Estimates for ideal, clean interfaces

trigonal GeO2(01-11)/Cu2ZnSiS4(010) was studied in ML-predicted r2SCAN+rVV10, where its W_sep equals 0.8 J m-2.

Within ML-predicted r2SCAN+rVV10, BaPd(010)/RuIn3(001) (remark: this method failed a lab check: work of separation) is found to have a W_sep of 1.4 J m-2.